Surrogate-model predictions

The Nb-Fe pair (NbGa–FeGa) in β-gallium oxide was studied in ML-predicted DFT-HSE06 (remark: shallow levels aren't counted), where its (1+/0) defect level above the top of the valence band equals 3.47 eV.
Within surrogate DFT-HSE06, the N-Li pair (N<sub>i</sub>–Li<sub>i</sub>) in bixbyite indium oxide (remark: shallow levels aren't counted) is found to have a (2+/1+) defect level above the top of the valence band of 1.61 eV.
Within ML-DFT-HSE06, the vacancy-Mn pair (VAl–MnAl) in AlN (aluminum nitride) is found to have a pair binding energy ((Mn<sub>Al</sub>–Vac<sub>Al</sub>)<sup>1+</sup> formed from Mn<sub>Al</sub><sup>1+</sup> + Vac<sub>Al</sub><sup>0</sup>, positive if bound) of 0.84 eV.
Within ML-predicted DFT-r2SCAN, Cl migration by the vacancy mechanism in Ag [Fm-3m] (fcc, on Ag's site, paired with a vacancy of Ag) is found to have a migration barrier of 0.56 eV.
Mo<sub>i</sub> migration in cuprite cuprous oxide (2+ charge state) was studied in ML-predicted DFT-r2SCAN, where its migration barrier equals 0.84 eV.
Within surrogate DFT-r2SCAN, Ag<sub>i</sub> migration in Si (silicon) (2+ charge state) is found to have a migration barrier of 0.51 eV.
Within estimated DFT-HSE06, the P-Fe pair (PO–FeZr) in monoclinic zirconia (remark: shallow levels aren't counted) is found to have a (6+/4+) defect level below the bottom of the conduction band of 3.78 eV.
Within ML-DFT-HSE06, the Na-Hf pair (NaMg–HfMg) in MgO (magnesium oxide) (remark: shallow levels aren't counted) is found to have a (1+/0) defect level above the top of the valence band of 5.67 eV.
Within surrogate DFT-HSE06, Ag migration by the vacancy mechanism in BAs [F-43m] (zinc-blende, on B's site, paired with a vacancy of B, charge -1) is found to have a migration barrier of 3.75 eV.
Within ML-predicted DFT-r2SCAN, As migration by the interstitial mechanism in C [Fd-3m] (diamond-cubic, charge +1) is found to have a migration barrier of 4.19 eV.
Mg<sub>i</sub> migration in 4H-silicon carbide (neutral charge state) was studied in surrogate DFT-r2SCAN, where its migration barrier equals 2.3 eV.
Within ML-DFT-HSE06, Fe on Si's site next to Y on Hf's site in HfSiO4 [I41/amd] (remark: shallow levels aren't counted) is found to have a (1+/0) defect level above the top of the valence band of 0.86 eV.
He migration by the interstitial mechanism in Nb [Im-3m] (bcc) was studied in ML-DFT-r2SCAN, where its migration barrier equals 0.13 eV.
The Co-As pair (Co<sub>i</sub>–As<sub>Te</sub>) in CdTe (cadmium telluride) was studied in ML-DFT-HSE06, where its pair binding energy (neutral defects, positive if bound) equals 1.92 eV.
Within ML-predicted DFT-HSE06, the F-Y pair (F<sub>i</sub>–Y<sub>Al</sub>) in alpha-alumina is found to have a pair binding energy ((Y<sub>Al</sub>–F<sub>i</sub>)<sup>1-</sup> formed from Y<sub>Al</sub><sup>0</sup> + F<sub>i</sub><sup>1-</sup>, positive if bound) of 0.7 eV.
The O-Mg pair (OHf–MgHf) in baddeleyite-type hafnium oxide was studied in estimated DFT-HSE06 (remark: shallow levels aren't counted), where its (1-/2-) defect level above the top of the valence band equals 1.85 eV.